Task: estimate the ML-r2SCAN+rVV10 and r2SCAN result for Cs4Pt2I3Br9 (No. 127).
Answer: αe 2.21